Machine-learning estimates, not calculations

[ML-predicted r2SCAN+rVV10] Pm-3n W(111) on Pm-3m NiAl(110): W_sep = 4.28 J/m²
[ML-predicted r2SCAN+rVV10] Pd (111)/TiSi-terminated Mn5Si3-structured Ti5Si3 (10−11) interface (remark: this method has passed no lab check, and failed one on pairs that react): W_sep = 4.54 J/m²
[ML-predicted r2SCAN+rVV10] Ta (110) deposited on KCl (100) (remark: this method failed a lab check: work of separation): W_sep = 0.36 J/m²
[ML-predicted r2SCAN+rVV10] Cu (111)/TiAl-terminated antiperovskite-structured Ti3AlN (001) interface (remark: this method has passed no lab check, and failed one on pairs that react): W_sep = 3.1 J/m²
[ML-predicted r2SCAN+rVV10] ThCl4 (001) deposited on Xe (100): W_sep = 0.11 J/m²
[ML-predicted r2SCAN+rVV10] ScNi2 (110) deposited on Nb3Si2 (110): W_sep = 4.72 J/m²
[ML-predicted r2SCAN+rVV10] Sr (001)/B-terminated rhenium diboride-structured ReB2 (0001) interface (remark: this method has passed no lab check, and failed one on pairs that react): W_sep = 2.2 J/m²
[ML-predicted r2SCAN+rVV10] Nb5Si3 (100) deposited on Cr3Si (100): W_sep = 4.36 J/m²